Machine-learning estimates, not calculations

Crystal, Case, Theory, Binding energy (positive if they attract) (between neutral defects) [eV]
4H-SiC, interstitial H next to interstitial Ni, ML-HSE06, 1.13